Estimates for ideal, clean interfaces

- Pnma TiSi(110) on I-42d CuGaS2(110): ML-r²SCAN+rVV10 (remark: this method failed a lab check: work of separation) work of interfacial separation 1.56 J/m2
- Li₂Te(111) on rhombohedral Al₂O₃(0001): ML-r²SCAN+rVV10 work of interfacial separation 1.79 J/m2